Machine-learning estimates, not calculations

4H-SiC, first-neighbour pair formed by a single Pt atom replacing C and one Cl atom in place of a host C atom
functional: ML-estimated HSE06
complex binding energy, Cl_C(+3) + Pt_C(0) → Cl_C–Pt_C(+3): 0.53 eV

silicon, first-neighbour pair formed by an extra Mn atom between lattice sites and Pt substituting for Si
functional: ML-predicted HSE06
pair binding energy (Pt_Si(0) + Mn_i(+2) → Pt_Si–Mn_i(+2)): 0.9 eV

C in Fd-3m, interstitial C next to interstitial Cr
functional: estimated HSE06
remark: shallow levels aren't counted
charge transition level (+2/+1) below the conduction band minimum: 4.53 eV

Al2O3 in C2/m, migration of interstitial C, θ-phase, charge +4
functional: ML-predicted r2SCAN
migration barrier: 1.72 eV

o-HfO2 in Pca21, nearest-neighbor pair of a lutetium atom occupying a hafnium site and barium substituting for hafnium
functional: ML-predicted HSE06
binding energy (positive if they attract) (between neutral defects): 0.54 eV

Hf0.5Zr0.5O2 in hafnia's polar orthorhombic form, with Hf and Zr in alternate (001) planes, Be_Hf-Ta_Hf pair
functional: ML-predicted HSE06
reaction energy gain for Be_Hf(-2) + Ta_Hf(-1) → Be_Hf–Ta_Hf(-3): -0.05 eV

wurtzite GaN, As_N-C_i complex
functional: ML-predicted HSE06
remark: shallow levels aren't counted
position of the +2/+1 level above the VBM: 1.46 eV

rutile (TiO2), Zr in place of one Ti atom next to a H_i interstitial
functional: ML-HSE06
neutral binding energy: -0.07 eV

alpha-quartz SiO2 in P3221, substitutional Na on the Si sublattice beside a F_O substitution
functional: ML-predicted HSE06
binding energy (positive if they attract) (F_O(+1) + Na_Si(-1) → F_O–Na_Si(0)): 3.58 eV

HfSiO4 in I41/amd, Fe_Si substitution beside Be substituting for Si
functional: surrogate HSE06
remark: shallow levels aren't counted
transition level above valence band (+2/+1): 0.38 eV

wurtzite AlN, H interstitial immediately neighbouring the Se-on-N substitution
functional: ML-HSE06
binding energy (positive if they attract) (Se_N(+1) + H_i(+1) → Se_N–H_i(+2)): -0.34 eV

MgO in Fm-3m, nearest-neighbour configuration of Fe on the Mg sublattice and the Be-on-Mg substitution
functional: estimated HSE06
binding energy, neutral complex from neutral partners: 0.33 eV